Calculated results with some random noise added

Within approximate hybrid DFT (HSE06), a complex of N in an interstitial position and H in an interstitial position in diamond cubic Si (space group Fd-3m) is found to have a binding energy of the complex (energy cost of separating the pair) for Fermi level at the valence band maximum of 1.67 eV.
Within approximate hybrid DFT (HSE06), N on O's site next to interstitial H in α-Al2O3 (space group R-3c) is found to have a binding energy of the complex (energy cost of separating the pair) for (N_O–H_i) (q = 0) from N_O (q = -1) + H_i (q = +1) of 2.44 eV.
Within approximate hybrid DFT (HSE06), a complex of a Zr-for-Hf substitution and a F-for-O substitution in ferroelectric orthorhombic HfO2 (remark: some electrons of F_O–Zr_Hf(-3) may be the host's own) is found to have a binding energy of the complex (energy cost of separating the pair) for (F_O–Zr_Hf) (q = -3) from F_O (q = -1) + Zr_Hf (q = -1) + e⁻ of 1.69 eV.
A complex of the Si vacancy and the Si vacancy in 3C-CSi was studied in approximate hybrid DFT (HSE06) (remark: v_Si–v_Si(-2) can rearrange into a lower defect; v_Si can rearrange into a lower defect), where its binding energy of the complex (energy cost of separating the pair) for (V_Si–V_Si) (q = -2) from V_Si (q = -1) + V_Si (q = -1) equals -0.41 eV.
Within approximate hybrid DFT (HSE06), a complex of the Ga vacancy and an As-for-N substitution in wurtzite GaN (remark: As_N–v_Ga(0) can rearrange into a lower defect; As_N–v_Ga can rearrange into a lower defect) is found to have a binding energy of the complex (energy cost of separating the pair) for (As_N–V_Ga) (q = 0) from As_N (q = 0) + V_Ga (q = 0) of 4.21 eV.
Within approximate hybrid DFT (HSE06), a complex of the N vacancy and a Ca-for-Al substitution in wurtzite AlN (space group P6_3mc) is found to have a binding energy of the complex (energy cost of separating the pair) for (Ca_Al–V_N) (q = -2) from Ca_Al (q = -1) + V_N (q = -1) of 0.43 eV.
As on Si's site next to interstitial F in zinc-blende SiGe (space group F-43m) (an ordered alloy) was studied in approximate hybrid DFT (HSE06) (remark: F_i can rearrange into a lower defect), where its binding energy of the complex (energy cost of separating the pair) for Fermi level in the middle of the gap equals 0.23 eV.
Within approximate hybrid DFT (HSE06), a complex of a F-for-O substitution and a B-for-Si substitution in hafnon (HfO4Si) (remark: the host may rearrange around F_O(-1)) is found to have a binding energy of the complex (energy cost of separating the pair) for (B_Si–F_O) (q = -2) from B_Si (q = -1) + F_O (q = -1) of -0.39 eV.
A complex of a Zn-for-Ga substitution and a Li-for-Ga substitution in beta-Ga2O3 (space group C2/m) was studied in approximate hybrid DFT (HSE06) (remark: the host may rearrange around Li_Ga–Zn_Ga(+1)), where its binding energy of the complex (energy cost of separating the pair) for (Li_Ga–Zn_Ga) (q = +1) from Li_Ga (q = +1) + Zn_Ga (q = 0) equals 1 eV.
Within approximate hybrid DFT (HSE06), a complex of an Y-for-Zr substitution and a Nb-for-Zr substitution in monoclinic O2Zr (space group P2_1/c) is found to have a binding energy of the complex (energy cost of separating the pair) for (Nb_Zr–Y_Zr) (q = +1) from Nb_Zr (q = +1) + Y_Zr (q = 0) of -0.02 eV.